Estimates for ideal, clean interfaces

estimated r2SCAN+rVV10 run on P2_1/c MoO2(10-1) on R-3 NiTiO3(0001) (remark: this method failed a lab check: work of separation) finished: interface separation energy = 0.92 J/m^2
estimated r2SCAN+rVV10 run on I-42d AgGaS2(101) on Pa-3 PtAs2(100) finished: interface separation energy = 0.91 J/m^2
estimated r2SCAN+rVV10 run on P-4m2 CdZnTe2(112) [zincblende (110)] on I-42d ZnSnSb2(110) finished: interface separation energy = 1.01 J/m^2
estimated r2SCAN+rVV10 run on Fm-3m Ni(100) on Pnma LaInO3(100) (remark: this method failed a lab check: work of separation) finished: interface separation energy = 1.98 J/m^2
estimated r2SCAN+rVV10 run on Fm-3m LaSe(100) on I4/mmm OsAl2(001) (remark: this method failed a lab check: work of separation) finished: interface separation energy = 1.66 J/m^2
estimated r2SCAN+rVV10 run on Ba(110) in contact with Sc2Si2O7(110) (remark: this method failed a lab check: a work of adhesion's change between two substrates) finished: work of interfacial separation per unit area = 0.74 J/m^2
estimated r2SCAN+rVV10 run on Pm-3m YAg(110) on P6/mmm LaGa2(0001) finished: interface separation energy = 2.56 J/m^2
estimated r2SCAN+rVV10 run on Pm-3m LaCd(110) on I4/mmm Mn2Au(001) finished: interface separation energy = 2.37 J/m^2